Output of a DFT surrogate for real and hypothetical materials (not simulated directly)

When Sr2CaO3 (C2/c, no. 15) is calculated with ML-r2SCAN, the energy separation between the two lowest conduction bands is 0.25 eV.
We ran ML-r2SCAN on ordered Rb0.5K0.5VO3 (C2/c, no. 15) and found that its energy separation between the two lowest conduction bands is 0.02 eV.
We ran ML-r²SCAN+rVV10 on KYCdF6 (P-31c) and found that its energy separation between the two lowest conduction bands is 0.66 eV.
We ran ML-r2SCAN on BaSn(SeO4)2 (R-3, no. 148) and found that its energy separation between the two lowest conduction bands is 1.20 eV.
We ran ML-r2SCAN on Ca4PbF10 (I4/mmm, no. 139) and found that its energy separation between the two lowest conduction bands is 0.54 eV.
When Ca2NiN2 (Cm) is calculated with ML-r2SCAN, the energy separation between the two lowest conduction bands is 0.43 eV.
We ran ML-r²SCAN+rVV10 on In(TeO3)Br (P2_1/c, no. 14) and found that its energy separation between the two lowest conduction bands is 0.05 eV.
We ran ML-r2SCAN on Na6InAs3 (P-1, no. 2) and found that its energy separation between the two lowest conduction bands is 0.91 eV.